Surrogate-model predictions

baddeleyite-type HfO2, C on Hf's site next to Cu on Hf's site by ML-estimated HSE06 (remark: shallow levels aren't counted) → (+2/+1) level measured from the valence band maximum 0.4 eV
wurtzite AlN, silicon on the nitrogen site paired with substitutional zinc on the aluminum sublattice by ML-estimated HSE06 → pair binding energy at total charge -1 0.59 eV
4H-SiC, Te on C's site next to a vacancy of Si by ML-predicted HSE06 → neutral complex dissociation energy 6.76 eV
AlAs (F-43m), migration of interstitial Ta, zinc-blende, charge +3 by ML-r2SCAN → migration energy 1.7 eV
wurtzite GaN (P63mc), Fe-on-Ga substitution with Nb occupying one Ga site as its nearest neighbour by surrogate HSE06 → charge-conserving binding energy for Fe_Ga(0) + Nb_Ga(+2) → Fe_Ga–Nb_Ga(+2) 0.12 eV
alpha-Al2O3, Sc_Al-Cr_i pair by estimated HSE06 (remark: shallow levels aren't counted) → +3/+2 thermodynamic level (from VBM) 1.61 eV
diamond cubic Si (Fd-3m), Si at an interstitial site immediately neighbouring an extra Si atom between lattice sites by ML-estimated HSE06 → binding energy (positive if they attract) (between neutral defects) 3.64 eV
monoclinic ZrO2 (P21/c), complex of an As atom occupying a Zr site and As substituting for Zr by surrogate HSE06 → binding energy of the complex formed via As_Zr(+1) + As_Zr(+1) → As_Zr–As_Zr(+2) 0.38 eV
h-BN (P63/mmc), substitutional P on the N sublattice next to a Na atom at an interstitial site by estimated HSE06 → association energy for P_N(0) + Na_i(-1) → P_N–Na_i(-1) 2.51 eV